Approximate values from a learned model for real and hypothetical materials.

Cu3Au (111)/NaTaO3 (010) (orthorhombic perovskite structure) by ML-r2SCAN+rVV10 with HSE06 band edges → electron injection barrier 0.69 eV
Pt3Sn(111) on CaF2(110) (fluorite structure) by ML-r2SCAN+rVV10 with HSE06 band edges → electron injection barrier 4.92 eV
Pt (001)/Li2SiO3 (100) (lithium metasilicate structure) by ML-r2SCAN+rVV10 with HSE06 band edges → electron injection barrier 3.98 eV
Zn (0001)/MoO3 (100) (molybdite structure) by ML-r2SCAN+rVV10 with HSE06 band edges → electron injection barrier 0.44 eV
Ta(110) on SiC(11−20) (4H structure) by ML-r2SCAN+rVV10 with HSE06 band edges → electron injection barrier 1.28 eV
TiN (001)/ZrO2 (−111) (baddeleyite structure) by ML-r2SCAN+rVV10 with HSE06 band edges → electron injection barrier 0.95 eV
Ta (110)/Ta3N5 (110) (pseudobrookite structure) by ML-r2SCAN+rVV10 with HSE06 band edges → electron injection barrier 0.28 eV
Au (111)/Ca-terminated CaSnO3 (010) (orthorhombic perovskite structure) by ML-r2SCAN+rVV10 with HSE06 band edges → electron injection barrier 1.62 eV
CuAu (101)/NaF (110) (rock salt structure) by ML-r2SCAN+rVV10 with HSE06 band edges → electron injection barrier 3.90 eV
Cu3Au (111)/LiCl (110) (rock salt structure) by ML-r2SCAN+rVV10 with HSE06 band edges → electron injection barrier 4.08 eV
Ru (0001)/TiO2 (101) (rutile structure) by ML-r2SCAN+rVV10 with HSE06 band edges → electron injection barrier 0.75 eV
Rh(001) on NaTaO3(010) (orthorhombic perovskite structure) by ML-r2SCAN+rVV10 with HSE06 band edges → electron injection barrier 0.67 eV
Pb (111)/Sr-terminated SrHfO3 (101) (orthorhombic perovskite structure) by ML-r2SCAN+rVV10 with HSE06 band edges → electron injection barrier 2.82 eV
V(110) on CdF2(110) (fluorite structure) by ML-r2SCAN+rVV10 with HSE06 band edges → electron injection barrier -0.07 eV
Pb (001)/Li-terminated LiAlO2 (101) (γ-LiAlO2 structure) by ML-r2SCAN+rVV10 with HSE06 band edges → electron injection barrier 2.93 eV
Rh (001)/PbF2 (110) (fluorite structure) by ML-r2SCAN+rVV10 with HSE06 band edges → electron injection barrier 2.70 eV